According to ML-r2SCAN+rVV10 with HSE06 band edges, 1L ZrS3 contacted by In(101) (remark: this method failed a lab check) has a barrier height ΦBn of 0.04 eV. According to ML-r2SCAN+rVV10, non-crystalline Hf0.4Si0.33Zr0.27O1.634N0.244 (remark: a learned potential made the glass) has a mass density ρm of 6.16 g cm⁻³. At the ML-DFT-r2SCAN level, InNi2CoN [P1, No. 1] shows an estimated VBM–CBM gap of 0.00 eV. At the ML-r2SCAN+U level, a (010) slab of Mo3CuCsO10 [Pna21, No. 33] shows a VBM depth below vacuum of 4.87 eV. At the ML-DFT-r2SCAN level, C26H22N4O2 [P-1, No. 2] shows a high-frequency dielectric constant ε∞ (r2SCAN) of 3.22. At the ML-r2SCAN+rVV10 with HSE06 band edges level, P-6m2 MoP(10-10) on P-3m1 La2O2S(0001) (remark: this method failed a lab check) shows a barrier height ΦBn of 1.78 eV. At the ML-r2SCAN with HSE06 band edges level, the Y/3C-SiC(110) interface (remark: this method failed a lab check) shows a barrier height ΦBn of 0.66 eV. At the ML-DFT-r2SCAN level, SrB2O6H4 [C2/c, No. 15] shows a high-frequency dielectric constant ε∞ of 2.59. At the ML-DFT-r2SCAN level, RhSc4Ge8 [Pmm2, No. 25] shows a ħω_p of 3.98 eV. According to ML-r2SCAN+U, ThMn3Ba4O12 [R-3m, No. 166] has a ΔHf of -2.87 eV per atom. At the ML-r2SCAN+rVV10 level, non-crystalline 55.3In2O3·37.4ZnO·7.3Al2O3 (remark: a learned potential made the glass) shows a ΔE_form of -1.86 eV per atom. At the ML-DFT-r2SCAN level, In2Ag15Ca2 [P-3m1, No. 164] shows an estimated VBM–CBM gap of 0.00 eV. According to an ML model of a learned potential, amorphous Sb13Ge6Te70Se11 has a ρ_mass of 5.67 g cm⁻³. At the ML-r2SCAN+rVV10 with HSE06 band edges level, a Mg(0001)/CaZrO3(001) (orthorhombic perovskite structure) stack shows a barrier height ΦBn of 0.90 eV. According to ML-DFT-HSE06, substitutional antimony on the germanium site (SbGe) in BaGeSiS4 [P21/m, No. 11] (remark: further charges may be stable) has a (1+/0) donor level above the valence band of 2.19 eV. According to ML-r2SCAN+rVV10, Cd2CaRb2S4 [C2/m, No. 12] (for T = 300 K) has a lattice thermal conductivity κ_pure of isotopically pure material of 1.30 W/m·K. According to ML-r2SCAN+rVV10 with HSE06 band edges, 1L WSSe (Se side down) contacted by IrTe2 (remark: this method failed a lab check) has a barrier height ΦBn of 1.45 eV. At the ML-r2SCAN with HSE06 band edges level, interstitial oxygen (O(i)) in RbZn2HAs2O8 [P-1, No. 2] (growth conditions most conducive to defect formation) (remark: further charges may be stable) shows an E_form (EF at midgap) of 2.54 eV. According to ML-DFT-r2SCAN, GaAu2Hf2 [P4/mbm, No. 127] has a ΔHf of -0.49 eV per atom. At the ML-r2SCANh level, Ba3SrCa2Mo2O12 [P-1] shows an estimated VBM–CBM gap of 3.39 eV. According to ML-r2SCAN+rVV10, amorphous Ni73Hf14Si13 oxide (remark: a learned potential made the glass) has a tensile modulus of 108 GPa. At the ML-r2SCAN+rVV10 level, C12H15ClO3 [P-1] shows an electron effective mass m* of 8.2 m₀. According to ML-DFT-r2SCAN, EuSi2 on ZnSe(110) has an interfacial energy of -0.75 J/m2. According to ML-r2SCAN with HSE06 band edges, the Y5Si3/c-BN(001) interface (remark: this method failed a lab check) has a barrier height ΦBn of 3.28 eV.